At the ML-r²SCAN level, the (110) surface plane of Al3MnAs4 (P-43m) shows a surface formation energy of 0.8 J/m2.